Estimates, from a fitted model

For each compound: ML-estimated band gap [eV]; ML-estimated static dielectric constant; ML-estimated thermal conductivity κ [W/(cm K)]; ML-estimated Debye temperature [K]; ML-estimated highest optical phonon frequency [cm⁻¹]
La₀.₃Nd₀.₇PO₄ 7.68, 11, 0.0309, 481, 1100
RbCaCoC₅N₆ 5.52, 5.0, 0.0268, 269, 2200
BaSn₀.₉₂Zr₀.₀₈O₃ 3.67, 20, 0.064, 515, 720
Na₂Ge₂Zn₃S₈ 3.18, 9, 0.0164, 273, 430
La₀.₆Ga₀.₄P 0.72, 23, 0.0208, 332, 350
K₃Ta₂Sb₀.₆As₀.₄S₁₁ 2.14, 10, 0.0085, 201, 490
Cd₄As₃ 0.25, 22, 0.0134, 187, 220
K3GaSiTe6 1.33, 10, 0.0058, 148, 390
Pt₀.₉₆Cr₀.₀₄O₂ 1.32, 14, 0.341, 384, 740
RbAg₅Te₃ 0.61, 15, 0.00193, 136, 170
PbNb2SbS10 1.50, 21, 0.0091, 216, 510
Cu₂MnGe₀.₉₂Sn₀.₀₈S₄ 2.16, 10, 0.0221, 307, 400
VSbS4 [I41md] 1.00, 46, 0.0142, 245, 450
CaO₂ 5.22, 10, 0.055, 556, 900
La₃P₀.₁₅As₀.₈₅S₅Br₂ 2.85, 14, 0.0087, 236, 430
Cs₂Sn₀.₉₈Te₀.₀₂Cl₆ 4.28, 6.0, 0.0078, 130, 310
Sn₀.₅Hg₇As₄Cl₆ 1.85, 19, 0.0051, 142, 290
N₃Sr₂Ta₀.₅V₀.₅ 2.13, 16, 0.0230, 352, 910
Sn₀.₄Ge₀.₆BaS₃ 2.55, 11, 0.0087, 231, 440
Mg₀.₈Cr₀.₂SiN₂ 3.83, 10, 0.107, 804, 1000
K₀.₉₅Li₀.₀₅CdCO₃F 5.27, 12, 0.0188, 329, 1500
Al₁.₉₉In₀.₀₁ZnS₄ 3.58, 10, 0.0385, 437, 450
Cd₃Bi₂(OCl₄)₂ 3.50, 16, 0.0058, 177, 490
BaCu₂SnTe₄ 0.85, 15, 0.0087, 184, 200
Yb0.8Lu0.2SeBO2 2.40, 11, 0.0338, 269, 1200
Ca₃Zr₂Tl₂V₂O₁₃ 2.85, 25, 0.0148, 358, 900
Al0.25Ga0.75GdO3 5.67, 18, 0.0329, 478, 730
Rb₂SnCl₅.₉Br₀.₁ 4.32, 6.6, 0.0087, 154, 320
TiO₀.₈Te₁.₂ [P4₂/nmc] 0.28, 28, 0.0378, 223, 540
Cs₄GeCl₆ 4.34, 7.4, 0.00354, 136, 230
CuGa₀.₄₆In₀.₅₄Te₂ 1.13, 12, 0.0377, 210, 200
Li₀.₂₈₅Ag₀.₀₁₅PbS₂ 1.15, 43, 0.0079, 176, 440